# Output of a DFT surrogate for real and hypothetical materials (not simulated directly)

compound	space group	theory	cohesive energy [eV/atom]
NaTi4V5C8Sb2	Pmmm	ML-r2SCAN meta-GGA	6.1
Ba₅Sb₃O	I4/mcm, No. 140	ML-r2SCAN+rVV10	4.1
OsP4	P-1	ML-r2SCAN meta-GGA	4.8
V₂Sb (vanadium antimonide)	I4/mmm, No. 139	ML-r2SCAN meta-GGA	4.2
Mg-Zr-Ru compound Mg₃Zr₂Ru₂	Cmmm, No. 65	ML-r2SCAN meta-GGA	4.4
MgAl₂GeP₄	Pmc2₁, No. 26	ML-r2SCAN meta-GGA	3.9
LiLa₂ScSi₂O₈F₂	P2₁, No. 4	ML-r2SCAN meta-GGA	6.6
Sr-Mg-Ag-Sn compound SrMgAgSn₂	I4̄m2, No. 119	ML-r2SCAN meta-GGA	3.0
Si₁₅H₂₄C₅N₄O₁₀	P4₂/m, No. 84	ML-r2SCAN+rVV10	4.7
ReMn₂Te (rhenium manganese telluride)	Pnma, No. 62	ML-r2SCAN meta-GGA	4.1
Tb₃Mg₂AlGe₂S₄	P1̄, No. 2	ML-r2SCAN+rVV10	5.0
Ca₂Al₇Si₃ (calcium aluminum silicide)	P2/m, No. 10	ML-r2SCAN meta-GGA	3.8